Values estimated by a neural network for possibly hypothetical materials (not first-principles results)

amorphous InTeSe (atomic ratio In:Te:Se = 8:13:79) by ML-r2SCAN with HSE06's shift (remark: a learned potential made the glass; this method failed a lab check) => estimated optical band gap Eg from the Tauc plot 1.1 eV
NbAs (001) (I41md) deposited on ZrO2 (111) (P21/c) by ML-r2SCAN+rVV10 with HSE06 band edges (remark: this method failed a lab check) => Schottky barrier height for electrons 1.0 eV
NaTaO3/BaZrO3 interface, (001) orientation, at the in-plane lattice constant of PbSnO3 by an ML model of a dielectric-dependent hybrid + spin-orbit coupling (remark: this method failed a lab check) => CBO (BaZrO3 relative to NaTaO3) 1.0 eV
LaCaPdAs (F-43m, No. 216) by ML-HSE06 => estimated E_gap 0.2 eV
Co(0001) on ZnF2(110) (rutile structure) by ML-r2SCAN+rVV10 with HSE06 band edges => Schottky barrier height for electrons 1.7 eV
InNb3O6 (P-1, No. 2) by ML-r2SCAN => compression modulus 70 GPa
PbAs4Se8 (F-43m, No. 216), Ho dopant on an As site (Ho_As), at the defect's most favorable μ limit by ML-r2SCAN+rVV10 with HSE06 band edges (remark: further charges may be stable) => formation energy (EF = Eg/2) 0.3 eV
amorphous NiCoNb (atomic ratio Ni:Co:Nb = 52:31:17) by ML-r2SCAN (remark: a learned potential made the glass) => formation energy 0.0 eV/atom
a-SiO2/(Ba,Gd)Ox/a-HfO2 (Ba:Gd = 75:25 in the interlayer) by ML-r2SCAN (remark: a learned potential made the glass; this method failed a lab check; the HfO2 is largely crystalline) => threshold voltage shift ΔVth -1.16 V
amorphous GeSiSbTe (atomic ratio Ge:Si:Sb:Te = 9:15:33:43) by ML-r2SCAN+rVV10 (remark: a learned potential made the glass) => gravimetric density 5.3 g/cm³
Ca (P6/mmm, No. 191), dilute Cu dopant by ML-r2SCAN => dissolution energy from the elemental solute 0.5 eV
NaMg3SbO6 (C2) by ML-r2SCAN+U => compression modulus 119 GPa
amorphous GeAsTe (atomic ratio Ge:As:Te = 25:31:44) by ML-r2SCAN (remark: a learned potential made the glass) => zero-frequency dielectric constant 22
Sr4NpSi3N9 (C2/m, No. 12) by ML-r2SCAN => effective mass of electrons 15 m₀
ZrTe2O8 (P2, No. 3) by ML-r2SCAN => mean κ_lat at room temperature with no phonon–isotope scattering (r2SCAN phonon BTE) 9 W/(m K)
SnV4Te4S4 (F-43m, No. 216) by ML-r2SCAN => compression modulus 45 GPa